Calculated results with some random noise added

## 4H-carborundum [P63mc], complex of the H interstitial and vanadium incorporated on the Si sublattice
approximate HSE results
ε(-1/-2) − E_v: 2.67 eV

## monoclinic HfO2 [P21/c], Ba on Hf's site next to Mg on Hf's site
approximate HSE results
remark: the host may rearrange around Ba_Hf–Mg_Hf(-2)
ε(-2/-4) − E_v: 1.92 eV

## diamond cubic elemental silicon, (Sb_Si + As_Si) complex
approximate HSE results
E_b ((As_Si–Sb_Si) (q = 0) formed from As_Si (q = +1) + Sb_Si (q = +1) + 2 e⁻, positive if bound): 0.41 eV

## hexagonal lanthanum sesquioxide [P-3m1], C diffusing interstitially, doubly negative
approximate r²SCAN results
(0 0 1) in-plane migration barrier: 2.4 eV

## cubic yttrium sesquioxide, (H_i + Ca_Y) complex
approximate HSE results
ε(+1/0) − E_v: 0.31 eV

## wurtzite aluminium nitride, (Hf_Al + Hf_Al) complex
approximate HSE results
ε(-1/-2) − E_v: 5.31 eV

## rhombohedral perovskite lanthanum aluminium oxide, (V_Al + Sr_La) complex
approximate HSE results
E_b (n-type limit, E_F = E_c, positive if bound): -0.29 eV

## wurtzite gallium mononitride [P63mc], Ga-vacancy-assisted migration of Ga-site Zn, net charge -4
approximate r²SCAN results
remark: The guest and the vacancy have formal charges of one sign, so they may repel, and be kept together only by the definition
(0 0 1) in-plane migration barrier: 2.34 eV